Estimates from a network trained on simulations for possibly hypothetical materials (not calculations)

Calculations on TaZn2Ga4 (I4/mmm, No. 139) with ML-r²SCAN yield a free-carrier plasma frequency of 5.4 eV.
With ML-r²SCAN, we obtain for CaTi4 (Pmma, No. 51) a free-carrier plasma frequency of 1.9 eV.
With ML-r²SCAN, we obtain for Y3Mg2Cu9Te8Pd12 (P-1, No. 2) a free-carrier plasma frequency of 2.4 eV.
Calculations on LiBaZn2 (Cmcm, No. 63) with ML-r²SCAN yield a free-carrier plasma frequency of 3.8 eV.
Calculations on Hf6MnGe2 (P-62m) with ML-r²SCAN yield a free-carrier plasma frequency of 2.6 eV.
With ML-r²SCAN, we obtain for Sr9Ca6In20Pb5 (Cmcm) a free-carrier plasma frequency of 1.7 eV.
With ML-r²SCAN, we obtain for Hf2Ti3Ge3 (P63/mcm) a free-carrier plasma frequency of 2.5 eV.
With ML-r²SCAN, we obtain for Zr5Te3As (P63/mcm) a free-carrier plasma frequency of 2.7 eV.
Calculations on LaPd6Te2 (I4mm, No. 107) with ML-r²SCAN yield a free-carrier plasma frequency of 3.0 eV.
Calculations on pašavaite (Pd3Pb2Te2) with ML-r2SCAN+rVV10, from the Fermi surface yield a mean free-carrier plasma frequency ωpl of 3.0 eV.
With ML-r²SCAN, we obtain for SrAu14Ge (C2221) a free-carrier plasma frequency of 4.2 eV.
Calculations on Ru4Bi3Al (Pm) with ML-r²SCAN yield a free-carrier plasma frequency of 3.0 eV.